Approximate values from a learned model for possibly hypothetical materials (not calculations)

ML-HSE06 run on Hg2CdO2(TeO4) (Pc) finished: optical permittivity ε_opt = 4.40
ML-r²SCAN run on largely disordered Lu3Nb on amorphous Al2O3 (remark: a learned potential made the glass) finished: ideal work of separation with unrelaxed surfaces = 4.71 J/m²
ML-r²SCAN+U on a learned potential's paths run on monoclinic Lu5 Mo2 O12 (#5), Lu hopping between interstitial positions, ion charge: 3, path: the easiest finished: barrier height for migration = 2.03 eV
an ML model of a dielectric-dependent hybrid+SOC run on interface of β-(In0.125Ga0.875)2O3 with β-(Al0.75In0.25)2O3 on β-Al0.5Ga1.5O3(−201) (remark: this method failed a lab check) finished: conduction band lineup (second layer measured from the first layer) = 1.02 eV